Properties predicted by machine learning for known or invented materials (not simulated directly).

Hg1 Rh2 Ru1(103) surface (space group No. 123) was studied in ML-DFT (r2SCAN), where its workfunction equals 4.73 eV.
K2 Se4 Tl1 U1 (space group No. 10) (temperature: 300) was studied in ML-r2SCAN+rVV10, where its average LTC at 300 K excluding isotope scattering, from r2SCAN Boltzmann transport calculations equals 1.09 W/m-K.
Within ML-r2SCAN+rVV10, Cu2 O35 Sc7 V9 (space group No. 62) is found to have a bulk modulus of 112 GPa.
Within ML-hybrid DFT (HSE06), O8 Pb1 Sn3 (space group No. 121) is found to have an electronic dielectric constant of 4.45.
Within ML-DFT (PBEsol), Nb3MnZn2C (space group Fd-3m) is found to have a predicted E_gap of 0.00 eV.
Within ML-DFT (r2SCAN), a neutral Fe-site vacancy in Cr2 Fe1 S4 (space group No. 12) (Fe-rich) is found to have a ΔE_f of 0.94 eV.
Ag4 F5 Na1 (space group No. 79) was studied in ML-DFT (r2SCAN), where its effective hole mass equals 4.2 m_0.
Within ML-r2SCAN+rVV10 with HSE06 band edges, a CuZn(110) coating on spinel-structured MgAl2O4(001) is found to have an n-type Schottky barrier of 3.49 eV.